## LuPdIn [P-62m]
ML-r2SCAN meta-GGA results
interband imaginary permittivity ε″ at 0.5 eV: 41.3

## orthorhombic Sn3Cu2La [Cmmm]
ML-r2SCAN meta-GGA results
interband imaginary permittivity ε″ at 0.5 eV: 74

## orthorhombic RhSrGe2 [Cmcm]
ML-r2SCAN meta-GGA results
interband imaginary permittivity ε″ at 0.5 eV: 48

## monoclinic Bi5In2Ni3 [P21/m]
ML-r2SCAN+rVV10 results
interband imaginary permittivity ε″ at 0.5 eV: 85

## trigonal CoHf3C2Se2 [P3m1]
ML-r2SCAN meta-GGA results
interband imaginary permittivity ε″ at 0.5 eV: 29.4

## rhombohedral Bi2MgCu3 [R3m]
ML-r2SCAN meta-GGA results
interband imaginary permittivity ε″ at 0.5 eV: 33.5

## monoclinic Cu6ZrHf2P6 [P21/c]
ML-r2SCAN meta-GGA results
interband imaginary permittivity ε″ at 0.5 eV: 35.8

## TiRhSi [Pnma]
ML-r2SCAN meta-GGA results
interband imaginary permittivity ε″ at 0.5 eV: 34.5

## cubic Al3Sc4Li [Im-3m]
ML-r2SCAN meta-GGA results
interband imaginary permittivity ε″ at 0.5 eV: 18.0

## tetragonal Ru17MnHf15Ca3 [P4/mmm]
ML-r2SCAN meta-GGA results
interband imaginary permittivity ε″ at 0.5 eV: 42.1

## InGaAg2Po2Se2 [P4mm]
ML-r2SCAN+rVV10 results
interband imaginary permittivity ε″ at 0.5 eV: 3.02

## Y2NiPt3Ga4 [P-4m2]
ML-r2SCAN meta-GGA results
interband imaginary permittivity ε″ at 0.5 eV: 88

## rhombohedral Ta3BaCa4N8 [R-3m]
ML-r2SCAN meta-GGA results
interband imaginary permittivity ε″ at 0.5 eV: 3.49

## rhombohedral TaCu4Ca2Si3 [R-3m]
ML-r2SCAN meta-GGA results
interband imaginary permittivity ε″ at 0.5 eV: 24.9

## tetragonal Ti2ZrN [P4/nmm]
ML-r2SCAN meta-GGA results
interband imaginary permittivity ε″ at 0.5 eV: 57

## hexagonal CuSn2Mg4Si [P-6m2]
ML-r2SCAN meta-GGA results
interband imaginary permittivity ε″ at 0.5 eV: 24.2

## orthorhombic In4Ni2Tm5 [Pbam]
ML-r2SCAN meta-GGA results
interband imaginary permittivity ε″ at 0.5 eV: 63

## trigonal TiCa3C2P2 [P3m1]
ML-r2SCAN meta-GGA results
interband imaginary permittivity ε″ at 0.5 eV: 8.8

## BaCoSi [P4/nmm]
ML-r2SCAN+rVV10 results
interband imaginary permittivity ε″ at 0.5 eV: 28.0

## monoclinic Pt3Ti15C5Cl2 [C2/m]
ML-r2SCAN meta-GGA results
interband imaginary permittivity ε″ at 0.5 eV: 67

## tetragonal Zn2MoTi3 [P4/mmm]
ML-r2SCAN meta-GGA results
interband imaginary permittivity ε″ at 0.5 eV: 56

## orthorhombic Ag6Ga2Ni [Immm]
ML-r2SCAN meta-GGA results
interband imaginary permittivity ε″ at 0.5 eV: 89

## tetragonal Ca2Mn3Sb3Pd10Au15S [P-4m2]
ML-r2SCAN meta-GGA results
interband imaginary permittivity ε″ at 0.5 eV: 71

## Y9Zn33Ir2Au7 [C2/m]
ML-r2SCAN meta-GGA results
interband imaginary permittivity ε″ at 0.5 eV: 113